Surrogate-model predictions for real and hypothetical materials (not simulated directly)

Calculations on a (01-18)-oriented Ti4C3O surface (space group R-3m) with ML-r2SCAN yield a tensile surface stress averaged over directions of 3.36 N/m.
With ML-r2SCAN shifted to the HSE06 gap, we obtain for ZnHfN2 (space group P63/mmc) an efficiency of an ideal solar cell 0.5 μm thick by direct absorption of 1.2 %.